Crystal  Symmetry  System  Method  Remark  Result
rhombohedral Mg8ZnNi4AgPt2  R-3m  -  ML-r2SCAN  -  bulk modulus 97 GPa
monoclinic VMn4Ru  C2  -  ML-revTPSS  -  predicted bandgap 0.0 eV
P63/mmc PtSn(10-11) on R3m GeTe(11-20)  -  -  ML-r²SCAN+rVV10 with HSE06 band edges  this method failed a lab check  φ_Bn 0.7 eV
cubic LaAlO3(110) covered by tetragonal Gd2BiO2(001)  -  -  ML-r²SCAN+rVV10 with HSE06 band edges  this method failed a lab check; 4f levels left out  φ_Bn 0.6 eV
YRh deposited on diamond(110)  -  -  ML-r²SCAN with HSE06 band edges  this method failed a lab check  φ_Bn 4.2 eV
tetragonal Ga2SiTe  P-4m2  -  an ML model of an optimally tuned hybrid with spin-orbit coupling  -  predicted bandgap 0.9 eV
rhombohedral LaZr8Sc3Tl4B20  R-3m  -  ML-r²SCAN, quasi-harmonic to first order  -  α_V/3 at room temperature (r2SCAN) 8 ppm/K
rhombohedral InAlTe2  R3m  vacant In site (VIn)  ML-r²SCAN+rVV10 with HSE06 band edges  further charges may be stable  ε(0/−1) − E_v 0.0 eV
Ga–Te–Se–S glass (22 at.% Ga, 3 at.% Te, 26 at.% Se and 49 at.% S)  -  -  an ML model of a learned potential  -  ρ_mass 3.4 g/cc
tetragonal Ag4Si  I4/m  (121)-oriented surface  an ML model of the study of adsorption in HSE06 (starting from r²SCAN's structures)  -  ΔE_O* (HSE06) 0.2 eV
trigonal YMg7ScIn6Ag2  P3m1  -  ML-r2SCAN  -  predicted bandgap 0.0 eV
Pm-3m SrTiO3(100) on I-42d CuGaSe2(110)  -  -  ML-r²SCAN+rVV10 with HSE06 band edges  -  valence band lineup (film measured from the substrate) -2.2 eV
hexagonal Au2MnN  P6/mmm  -  ML-r2SCAN  -  bulk modulus 144 GPa
crystalline Mo3MnN4/a-HfO2  -  -  ML-r2SCAN  a learned potential made the glass  unrelaxed interfacial separation energy per unit area 2.1 J m⁻²
P  Cmce  dilute Ge solute  ML-r²SCAN+rVV10  -  heat of solution with respect to the pure elemental solute 0.7 eV
monoclinic SrTeSe2  Pm  Cl substituting for Se (ClSe)  ML-DD-RSH-CAM  further charges may be stable  ε(+1/0) − E_v 1.0 eV
monoclinic Rb3NiO3  P21/c  O vacancy diffusion, ion charge: -2, path: the easiest  ML-HSE06 on a learned potential's paths  -  E_mig 0.8 eV
monoclinic Ni2As2O7  Cm  As vacancy diffusion, ion charge: 3, path: the easiest  ML-r²SCAN on a learned potential's paths  -  E_mig 1.5 eV
monoclinic Bi6TeS5  C2/m  neutral vacant S site (VS), μ_S at the S-rich limit  ML-r2SCAN  -  defect formation energy 1.3 eV
triclinic Ba9In3Ga3Ni5Pt4  P1  -  ML-r2SCAN  -  predicted bandgap 0.0 eV
non-crystalline Co0.44Fe0.27Zr0.15Ta0.14  -  -  ML-r2SCAN  a learned potential made the glass  formation energy 0.0 eV/atom
RbLiZn2O3  P42/mnm  (100) surface  an ML model of the study of adsorption in HSE06 (starting from r²SCAN's structures)  -  ΔE_F* (HSE06) 0.7 eV
amorphous Ge18As9Te63Se10  -  -  ML-r²SCAN+rVV10  a learned potential made the glass  mass density ρ_m 5.3 g/cc
orthorhombic Ba5Cd2O10  C2221  -  ML-r2SCAN  -  hole effective mass m_h* 5 m₀